Machine-learning estimates for materials that may not exist.

When a-Sb62S38 (at.%) is calculated with ML-r2SCAN+rVV10 (remark: a learned potential made the glass), the Young's modulus is 25.4 GPa.

When a-Si0.73Te0.21Y0.06O0.59N0.92 is calculated with ML-r2SCAN+rVV10 (remark: a learned potential made the glass), the Young's modulus is 140 GPa.

We ran ML-r2SCAN+rVV10 on amorphous Zr56Si44 oxide (remark: a learned potential made the glass) and found that its Young's modulus is 97 GPa.

We ran ML-r2SCAN+rVV10 on Pb59Na12Sb29 metallic glass (at.%) (remark: a learned potential made the glass) and found that its Young's modulus is 28.0 GPa.

When amorphous S49La39Ti12 oxynitride with 31% N is calculated with ML-r2SCAN+rVV10 (remark: a learned potential made the glass), the Young's modulus is 72 GPa.

We ran ML-r2SCAN+rVV10 on a-HfO2–Ta2O5–Al2O3–La2O3 (57.1 mol% HfO2, 19.3 mol% Ta2O5, 15.7 mol% Al2O3, 7.9 mol% La2O3) (remark: a learned potential made the glass) and found that its Young's modulus is 122 GPa.

When a-P2O5–GeO2–HfO2 (56.2 mol% P2O5, 23.4 mol% GeO2, 20.3 mol% HfO2) is calculated with ML-r2SCAN+rVV10 (remark: a learned potential made the glass), the Young's modulus is 59 GPa.

When amorphous Al49Hf34Ti17 oxide is calculated with ML-r2SCAN+rVV10 (remark: a learned potential made the glass), the Young's modulus is 149 GPa.

We ran ML-r2SCAN+rVV10 on a-ZnO–HfO2–In2O3–SiO2 (33.1 mol% ZnO, 27.4 mol% HfO2, 14.3 mol% In2O3, 25.1 mol% SiO2) (remark: a learned potential made the glass) and found that its Young's modulus is 102 GPa.

When a-ZrO2–SrO–SiO2 (60 mol% ZrO2, 28 mol% SrO, 12 mol% SiO2) is calculated with ML-r2SCAN+rVV10 (remark: a learned potential made the glass), the Young's modulus is 96 GPa.

When a-Ba9Se91 (at.%) is calculated with ML-r2SCAN+rVV10 (remark: a learned potential made the glass), the Young's modulus is 14.0 GPa.

When amorphous Zn62Sn24Si14 oxide is calculated with ML-r2SCAN+rVV10 (remark: a learned potential made the glass), the Young's modulus is 101 GPa.

We ran ML-r2SCAN+rVV10 on a-B2O3–SiO2–ZnO (44.9 mol% B2O3, 37.7 mol% SiO2, 17.4 mol% ZnO) (remark: a learned potential made the glass) and found that its Young's modulus is 37.6 GPa.

We ran ML-r2SCAN+rVV10 on a-HfO2–CaO–Nb2O5–BaO (57.6 mol% HfO2, 22.8 mol% CaO, 8.7 mol% Nb2O5, 10.9 mol% BaO) (remark: a learned potential made the glass) and found that its Young's modulus is 99 GPa.

We ran ML-r2SCAN+rVV10 on amorphous Ba47Si43Cu10 oxynitride with 25% N (remark: a learned potential made the glass) and found that its Young's modulus is 59 GPa.

We ran ML-r²SCAN on Mn53Al47 metallic glass (at.%) (remark: a learned potential made the glass; the modulus is about 15% above a fully relaxed glass's) and found that its Young's modulus is 112 GPa.